To the reader: each result here is what a machine-learned model estimates the named functional would give, not a calculation or measurement. Some random noise has been added.

The value we adopt for the ML-estimated HSE06 binding energy (neutral pair relative to its separate neutral parts, positive if bound) of the nearest-neighbour pair of one W atom in an interstitial position and a substitutional Na atom in germanium is about 2.3 eV.
Question: For the MoN/Si(110) heterointerface hosting one Te atom in place of a host Si atom (remark: an idealized interface), what is the interfacial dopant segregation energy in ML-estimated r2SCAN? Answer: -0.9 eV.
In this work, the pair dissociation energy (energy needed to split the neutral pair into isolated neutral defects) for one Cu atom in place of a host Si atom next to a vacant Si site in 4H-SiC at the ML-estimated HSE06 level is about 0.7 eV.
The pair binding energy that ML-estimated HSE06 assigns to one Nb atom in an interstitial position captured by the Al vacancy in AlAs (F-43m) (remark: all defects neutral) is 5.2 eV.
Checked the ML-estimated HSE06 sequential binding energy (energy with which the preformed neutral cluster holds one further neutral interstitial) for the defect in germanium made by adding interstitial Mn to a vacant site bordered by one Sb in substitutional positions and got about 4.0 eV.
